These calculated values have been blurred a little, so none is exact

crystal	symmetry	case	functional	remark	result
α-quartz SiO$_{2}$	P3$_{2}$21, No. 154	fluorine substituting for oxygen adjacent to interstitial fluorine	approximate HSE06	the host may rearrange around F_O(0); F_i can rearrange into a lower defect	pair binding energy (neutral pair from neutral constituents, energy released on pairing) 6.39 eV
InGaZnO$_{4}$	P2/m, No. 10	oxygen self-interstitial adjacent to an oxygen self-interstitial, an ordered alloy	approximate HSE06	-	trap level E$_{t}$ − E$_{v}$ (2+/0) 1.1 eV
Ga$_{2}$O$_{3}$	C2/m, No. 12	C$_\text{i}$ migration, β-phase, neutral charge state	approximate r²SCAN	-	[0 1 0] migration barrier 1.69 eV
CdTe	F$\bar{4}$3m, No. 216	In$_\text{i}$ migration, zinc-blende, 3+ charge state	approximate r²SCAN	In r2SCAN a form with the displaced host atom further from the guest, or the host further rearranged, lies up to 0.6 eV below the lowest compact form	migration barrier for 3D diffusion 1.09 eV
hexagonal La$_{2}$O$_{3}$	P$\bar{3}$m1, No. 164	fluorine substituting for oxygen adjacent to hafnium substituting for lanthanum	approximate HSE06	a level of F_O(0) may be missing; a level of Hf_La(0) may be missing	pair binding energy (neutral pair from neutral constituents, energy released on pairing) 1.3 eV
zinc-blende GaAs	F-43m	S on As's site next to a vacancy of As	approximate HSE06	S_As–v_As(-1) can rearrange into a lower defect; the host may rearrange around S_As–v_As(-1); S_As–v_As can rearrange into a lower defect; v_As can rearrange into a lower defect	pair binding energy (S$_\text{As}^{+}$ + Va$_\text{As}^{-}$ + e⁻ ⇌ (S$_\text{As}$-Va$_\text{As}$)$^{-}$, energy released on pairing) 0.59 eV
HfO$_{2}$	Pca2$_{1}$, No. 29	vacancy-mediated lanthanum diffusion on the hafnium sublattice, polar orthorhombic, 5- charge state	approximate r²SCAN	The r2SCAN search in 96 sites also met a path whose top is at only about 2.7 eV	energy barrier for migration within the (0 1 0) plane 2.82 eV
h-BN	-	nitrogen on the boron site adjacent to a vacant boron site	approximate HSE06	the host may rearrange around N_B–v_B(-3); N_B–v_B(-3) may not be converged; v_B(-3) may not be converged; v_B can rearrange into a lower defect	pair binding energy (N$_\text{B}^{0}$ + Va$_\text{B}^{3-}$ ⇌ (N$_\text{B}$-Va$_\text{B}$)$^{3-}$, energy released on pairing) 0.87 eV
2H-WS$_{2}$	-	vacant tungsten site adjacent to a vacant tungsten site	approximate HSE06	v_W–v_W(-2) may not be converged; the host may rearrange around v_W–v_W(-1)	trap depth E$_{c}$ − E$_{t}$ (-/2-) 0.9 eV
HfZrO$_{4}$	Pc, No. 7	magnesium substituting for hafnium adjacent to yttrium substituting for zirconium, an ordered alloy	approximate HSE06	the host may rearrange around Mg_Hf–Y_Zr(0); the host may rearrange around Mg_Hf(+1); a lower state of Mg_Hf(+1) may be missing	pair binding energy (Mg$_\text{Hf}^{+}$ + Y$_\text{Zr}^{-}$ ⇌ (Mg$_\text{Hf}$-Y$_\text{Zr}$)$^{0}$, energy released on pairing) 0.54 eV
2H-AlN	-	magnesium substituting for aluminum adjacent to magnesium substituting for aluminum	approximate HSE06	-	pair binding energy (Mg$_\text{Al}^{0}$ + Mg$_\text{Al}^{0}$ + h⁺ ⇌ (Mg$_\text{Al}$-Mg$_\text{Al}$)$^{+}$, energy released on pairing) 0.5 eV
c-Si	-	substitutional selenium atom adjacent to a substitutional tellurium atom	approximate HSE06	-	trap level E$_{t}$ − E$_{v}$ (2+/+) 1.21 eV
baddeleyite (ZrO$_{2}$)	-	chlorine substituting for oxygen adjacent to tantalum substituting for zirconium	approximate HSE06	-	pair binding energy (Cl$_\text{O}^{0}$ + Ta$_\text{Zr}^{0}$ ⇌ (Cl$_\text{O}$-Ta$_\text{Zr}$)$^{0}$, energy released on pairing) 0.26 eV
zinc-blende BAs	-	carbon substituting for arsenic adjacent to interstitial hydrogen	approximate HSE06	-	pair binding energy (C$_\text{As}^{-}$ + H$_\text{i}^{+}$ ⇌ (C$_\text{As}$-H$_\text{i}$)$^{0}$, energy released on pairing) 2.25 eV
4H-SiC	-	chlorine substituting for carbon adjacent to interstitial fluorine	approximate HSE06	-	trap level E$_{t}$ − E$_{v}$ (+/0) 2.57 eV
wurtzite GaN	-	calcium substituting for gallium adjacent to iron substituting for gallium	approximate HSE06	-	trap level E$_{t}$ − E$_{v}$ (0/-) 1.24 eV